Machine-learning estimates for possibly hypothetical materials (not simulated directly).

When intermetallic PtCu3Au2 [Cmmm, No. 65] is calculated with ML-r2SCAN, the highest plasma frequency is 6.85 eV.

When Mg3Cr2Te11Pd3 [P31m, No. 157] is calculated with ML-r2SCAN+rVV10, the highest plasma frequency is 2.75 eV.

We ran ML-r2SCAN on intermetallic Y2WRh9 [P4/mmm, No. 123] and found that its highest plasma frequency is 5.09 eV.

We ran ML-r2SCAN on Y2GeS [R-3m, No. 166] and found that its highest plasma frequency is 2.47 eV.

When Nb4Al12Fe11Rh2Se3 [R-3m] is calculated with ML-r2SCAN, the highest plasma frequency is 2.13 eV.

We ran ML-r2SCAN on intermetallic Sc4MnIr [C2/c, No. 15] and found that its highest plasma frequency is 2.16 eV.

We ran ML-r2SCAN on Sc3Al3Ni2TeSe3 [I-4m2, No. 119] and found that its highest plasma frequency is 2.54 eV.

When Hf11Mg3AsN15 [Cmce, No. 64] is calculated with ML-r2SCAN, the highest plasma frequency is 3.36 eV.

We ran ML-r2SCAN on intermetallic Ba3In2Sn2 [I4/mmm, No. 139] and found that its highest plasma frequency is 2.78 eV.

When Y2Si3Ge3Se4 [I-4m2, No. 119] is calculated with ML-r2SCAN, the highest plasma frequency is 2.95 eV.

When CaGa2Si2 [P4/mmm] is calculated with ML-r2SCAN, the highest plasma frequency is 6.23 eV.

We ran ML-r2SCAN on SrPd6Bi4 [P-6m2] and found that its highest plasma frequency is 4.28 eV.

We ran ML-r2SCAN on SmMgRh [P-62m] and found that its highest plasma frequency is 3.55 eV.

We ran ML-r2SCAN on Zr4Se2CN [P-3m1, No. 164] and found that its highest plasma frequency is 4.24 eV.

When BaCuAsF [P4/nmm, No. 129] is calculated with ML-r2SCAN, the highest plasma frequency is 4.18 eV.

We ran ML-r2SCAN on intermetallic Zn3CuIr6Rh2 [Immm, No. 71] and found that its highest plasma frequency is 5.69 eV.

When intermetallic La6YHo2 [Pm, No. 6] is calculated with ML-r2SCAN, the highest plasma frequency is 2.61 eV.

When Pd4InGe3 (palladium indium germanide) [Cm, No. 8] is calculated with ML-r2SCAN, the highest plasma frequency is 5.20 eV.

We ran ML-r2SCAN on intermetallic La2MgAl7 [P4mm, No. 99] and found that its highest plasma frequency is 4.25 eV.

When intermetallic Sc3FeIn [Fmmm, No. 69] is calculated with ML-r2SCAN, the highest plasma frequency is 2.73 eV.

When Ba3Y2MgNb7Ru5 [Cmmm, No. 65] is calculated with ML-r2SCAN, the highest plasma frequency is 3.15 eV.

We ran ML-r2SCAN on intermetallic ZrZnPd [Cmcm, No. 63] and found that its highest plasma frequency is 4.47 eV.

We ran ML-r2SCAN on intermetallic YPt2Sn [Cmcm, No. 63] and found that its highest plasma frequency is 5.00 eV.

We ran ML-r2SCAN on Sc6Hf2Zr [Pm] and found that its highest plasma frequency is 2.76 eV.